Bi (0001)/Sr-terminated SrHfO₃ (101) was studied in ML-r2SCAN+rVV10 (remark: this method failed a lab check), where its work of interfacial separation per unit area equals 0.4 J m⁻².

Within ML-DFT (r2SCAN), YLa₇Si₆ in I4̄3d is found to have an E_form of -0.7 eV/atom.

a-Ni₁₀Si₆₉B₅P₁₆ (at.%) was studied in ML-DFT (r2SCAN) (remark: a learned potential made the glass), where its E_form equals 0.1 eV/atom.

Within ML-r2SCAN+rVV10, Bi₅Se₇I in Cm is found to have a bulk modulus of 28 GPa.

a-Al₂O₃–La₂O₃–SiO₂ (33.9 mol% Al₂O₃, 31.4 mol% La₂O₃, 34.7 mol% SiO₂) was studied in an ML model of a learned potential, where its specific mass equals 4.3 g/cc.

CrAlNiO₄ in P4₁22 was studied in ML-r2SCAN+U, where its bulk modulus equals 216 GPa.

Within ML-r2SCAN+rVV10, Hf (0001) (P6₃/mmc) with a NbAs₂ (101̄) (C2/m) overlayer (remark: this method failed a lab check) is found to have an interface separation energy of 3.2 J m⁻².

Ba₉Na₁₄K₄Se₁₈ in C2/m was studied in ML-r2SCAN+rVV10, where its E_form equals -1.7 eV/atom.

Within ML-r2SCAN+rVV10, bilayer SPSe (remark: this method failed a lab check) is found to have a separation work of 0.24 J m⁻².

a crystalline Ti₃ZrN₄ electrode on amorphous SiO₂ was studied in ML-DFT (r2SCAN) (remark: a learned potential made the glass), where its unrelaxed W_sep equals 0.9 J m⁻².

Within ML-r2SCAN+rVV10 with HSE06 band edges, monolayer ZrS2 on PdTe2 (remark: this method failed a lab check) is found to have an electron barrier height of 0.3 eV.

amorphous In87Sn10Zn3 oxide was studied in ML-r2SCAN+rVV10 (remark: a learned potential made the glass), where its Young's modulus (Y) equals 111 GPa.

Within ML-DFT (r2SCAN), amorphous Ta40Al36Si24 oxide (remark: a learned potential made the glass) is found to have an ε(0) of 9.

Within ML-r2SCAN+rVV10, bilayer Ni₂Te₅ (remark: this method failed a lab check) is found to have a separation work of 0.60 J m⁻².

Within ML-DFT (r2SCAN), Ti₃AlRbO₈ in Cm is found to have a hole mass of 6 m0.

Within ML-DFT (r2SCAN), CaSi2 on InGaAs2(001) is found to have an interface energy of -0.6 J m⁻².

IrLa₃Te₂ in P2₁/m was studied in ML-r2SCAN+rVV10, where its E_form equals -1.5 eV/atom.

Within ML-DFT (r2SCAN), AuAg₃CuAl₉Sr₂ in P3m1 is found to have a bare plasma frequency ωpl of 4.7 eV.

Al (111)/LaScO₃ (100) was studied in ML-r2SCAN+rVV10 with HSE06 band edges, where its electron barrier height equals 1.7 eV.

Within ML-r2SCAN+rVV10, amorphous Hf79Ba17Bi4 oxide (remark: a learned potential made the glass) is found to have a Young's modulus (Y) of 110 GPa.

a-Al₀.₅₃Si₀.₃₃Sc₀.₁₄O₀.₇₅N₀.₆₁ was studied in ML-r2SCAN+rVV10 (remark: a learned potential made the glass), where its gravimetric density equals 3.1 g/cc.

LaYO₃/Ba₀.₅Ca₀.₅Zr₀.₂₅Hf₀.₇₅O₃, strained to KTaO₃ (001) was studied in an ML model of a dielectric-dependent hybrid + SOC (remark: this method failed a lab check), where its conduction-band offset (Ba₀.₅Ca₀.₅Zr₀.₂₅Hf₀.₇₅O₃ minus LaYO₃) equals -1.5 eV.

Within ML-HSE06 + SOC, In₀.₂₅Ga₀.₇₅P₀.₃₇₅Sb₀.₆₂₅/In₀.₂₅Al₀.₇₅As₀.₈₁₂₅Sb₀.₁₈₇₅, strained to In₀.₃₁₂₅Ga₀.₆₈₇₅As (001) (remark: this method failed a lab check) is found to have a valence-band offset (In₀.₂₅Ga₀.₇₅P₀.₃₇₅Sb₀.₆₂₅ minus In₀.₂₅Al₀.₇₅As₀.₈₁₂₅Sb₀.₁₈₇₅) of 0.7 eV.

Within ML-r2SCAN+rVV10, Cu (111)/ZrSi₂ (111) (remark: this method failed a lab check) is found to have a work of interfacial separation per unit area of 2.7 J m⁻².